Surrogate-model predictions

ML-r2SCAN+rVV10 predicts that Pd4S(001) on TmIn3(100) has a work of interfacial separation of 3.46 J/m².
ML-r2SCAN+rVV10 predicts that LaCuO2(01-12) on TcP3(100) has a work of interfacial separation of 0.89 J/m².
ML-r2SCAN+rVV10 predicts that NbIr3(111) on Mo5Si3(101) has a work of interfacial separation of 4.96 J/m².
ML-r2SCAN+rVV10 gives PdSi(101) on KSmS2(0001) (remark: this method failed a lab check: work of separation) a work of interfacial separation of 0.32 J/m².
ML-r2SCAN+rVV10 predicts that P4/nmm InBi(001) on Pbcn W2C(111) has a work of interfacial separation of 2.35 J/m².
ML-r2SCAN+rVV10 predicts that P63/mmc Cd(0001) on Pm-3n V3Sn(100) has a work of interfacial separation of 2.08 J/m².
ML-r2SCAN+rVV10 gives CaMg2Sb2(10-11) on hexagonal GaN(10-10) a work of interfacial separation of 1.08 J/m².
ML-r2SCAN+rVV10 gives I4/mmm TiAl3(001) on C2/m Ta2Te3(20-1) a work of interfacial separation of 1.14 J/m².